Estimates for ideal, clean interfaces

{"compound": "KTbS2(10-11) on an arsenic telluride (001) substrate", "method": "estimated r2SCAN+rVV10", "work of separation W_sep [J m⁻²]": 0.4}
{"compound": "LiGa(111) on a trititanium aluminide (0001) substrate", "method": "estimated r2SCAN+rVV10", "work of separation W_sep [J m⁻²]": 1.9}
{"compound": "Pm-3m MgAg(110) on P63/mmc Zn(0001)", "method": "estimated r2SCAN+rVV10", "work of separation W_sep [J m⁻²]": 1.51}
{"compound": "cesium lead chloride (100) on a Bi2TeO5(100) substrate", "method": "estimated r2SCAN+rVV10", "work of separation W_sep [J m⁻²]": 0.38}
{"compound": "copper zinc germanium sulfide (110) on a molybdenum trioxide (100) substrate", "method": "estimated r2SCAN+rVV10", "work of separation W_sep [J m⁻²]": 0.25}
{"compound": "BaNbO3(110) on a hafnium(0001) substrate", "method": "estimated r2SCAN+rVV10", "work of separation W_sep [J m⁻²]": 2.81}
{"compound": "P63/mmc Nb2GaC(0001) on P63/mmc Zr(10-11)", "method": "estimated r2SCAN+rVV10", "work of separation W_sep [J m⁻²]": 4.27}
{"compound": "protactinium nitride (100) on a copper tantalum sulfide (100) substrate", "method": "estimated r2SCAN+rVV10", "remark": "this method failed a lab check: work of separation", "work of separation W_sep [J m⁻²]": 1.72}
{"compound": "RbTmO2(10-14) on a beryllium fluoride (10-11) substrate", "method": "estimated r2SCAN+rVV10", "work of separation W_sep [J m⁻²]": 0.82}
{"compound": "ScPt(110) on a Co2AlSi2(0001) substrate", "method": "estimated r2SCAN+rVV10", "work of separation W_sep [J m⁻²]": 3.24}
{"compound": "HfIr3(100) on a PtSb(10-10) substrate", "method": "estimated r2SCAN+rVV10", "work of separation W_sep [J m⁻²]": 2.99}
{"compound": "PZT 50/50 (110) [perovskite (100)] on a lutetium niobate (010) substrate", "method": "estimated r2SCAN+rVV10", "work of separation W_sep [J m⁻²]": 0.96}
{"compound": "molybdenum trioxide (100) on a strontium disulfide (001) substrate", "method": "estimated r2SCAN+rVV10", "work of separation W_sep [J m⁻²]": 0.53}
{"compound": "ruthenium diboride (001) on a Na3OCl(100) substrate", "method": "estimated r2SCAN+rVV10", "remark": "this method failed a lab check: work of separation", "work of separation W_sep [J m⁻²]": 1.81}
{"compound": "calcium(111) on a Co2MnAl(110) substrate", "method": "estimated r2SCAN+rVV10", "work of separation W_sep [J m⁻²]": 2.22}
{"compound": "SrTl(100) on a bismuth indate (110) substrate", "method": "estimated r2SCAN+rVV10", "remark": "this method failed a lab check: work of separation", "work of separation W_sep [J m⁻²]": 1.76}
{"compound": "R-3m KErS2(0001) on Fm-3m Na2Se(110)", "method": "estimated r2SCAN+rVV10", "work of separation W_sep [J m⁻²]": 0.3}
{"compound": "potassium(110) on top of rutile-structured osmium dioxide (101)", "method": "estimated r2SCAN+rVV10", "remark": "this method has passed no lab check, and failed one on pairs that react", "work of separation W_sep [J m⁻²]": 1.16}
{"compound": "lead(111) on top of tungsten carbide-structured molybdenum monocarbide (10−11)", "method": "estimated r2SCAN+rVV10", "remark": "this method has passed no lab check, and failed one on pairs that react", "work of separation W_sep [J m⁻²]": 1.84}
{"compound": "CuPd(110) on top of Si-terminated W5Si3-structured pentamolybdenum trisilicide (110)", "method": "estimated r2SCAN+rVV10", "remark": "this method has passed no lab check, and failed one on pairs that react", "work of separation W_sep [J m⁻²]": 3.58}
{"compound": "scandium trialuminide (110) on an AlInN2(100) [wurtzite (11-20)] substrate", "method": "estimated r2SCAN+rVV10", "remark": "this method failed a lab check: work of separation", "work of separation W_sep [J m⁻²]": 2.43}
{"compound": "niobium arsenide (001) on a dirhodium phosphide (111) substrate", "method": "estimated r2SCAN+rVV10", "work of separation W_sep [J m⁻²]": 4.22}
{"compound": "hafnium monosilicide (110) on a beryllium(10-11) substrate", "method": "estimated r2SCAN+rVV10", "work of separation W_sep [J m⁻²]": 2.58}
{"compound": "FeNi3(100) on a rubidium tetrafluoroaluminate (001) substrate", "method": "estimated r2SCAN+rVV10", "remark": "this method failed a lab check: work of separation", "work of separation W_sep [J m⁻²]": 0.18}